Output of a DFT surrogate

[ML-r²SCAN] F14 K4 Li3 Sc1 Zn2 (P-3c1): mean electron mass = 1.51 electron masses
[ML-r²SCAN] F14 K4 La2 Sr1 (C2/m): mean electron mass = 18.7 electron masses
[ML-HSE06 with spin-orbit coupling where it matters] Al5 O12 Rh1 Sc2 (P-1), carriers: electrons: mean electron mass = 3.2 electron masses
[ML-r2SCAN+rVV10] C16H12O2 (P21): mean electron mass = 4.8 electron masses
[ML-r2SCAN+rVV10] strontium chloride (Pbcn): mean electron mass = 0.45 electron masses
[ML-r2SCAN, without spin-orbit coupling, over all directions] Ba2 Ce1 N4 Th1 (P2/m): mean electron mass = 0.68 electron masses
[ML-r2SCAN+U] NiMgSiO4 (Cmcm): mean electron mass = 9.6 electron masses
[ML-r2SCAN+rVV10, without spin-orbit coupling, over all directions] ordered MgSe0.75Te0.25 (R3m): mean electron mass = 0.228 electron masses
[ML-r2SCAN+rVV10] As1 Cs1 H1 (C2/m): mean electron mass = 0.39 electron masses
[ML-r2SCAN+rVV10] ordered Cs0.5RbLi1.5P (P1): mean electron mass = 0.29 electron masses
[ML-r2SCAN+rVV10] C7H12I2O2 (P-1): mean electron mass = 3.5 electron masses
[ML-r2SCAN+rVV10] Cs8Cu14WSe4S10 (Pnma): mean electron mass = 1.76 electron masses
[ML-r2SCAN+U] NpYCl5 (P21/m): mean electron mass = 7.0 electron masses
[ML-r2SCAN+rVV10] Na8Si3Sn3S16 (Ccce): mean electron mass = 0.87 electron masses
[ML-r2SCAN+rVV10] Cr1 Ge1 Rb1 Te3 (P21/m): mean electron mass = 0.91 electron masses
[ML-r2SCAN+rVV10] Rb2 S1 Se4 (C2/m): mean electron mass = 0.55 electron masses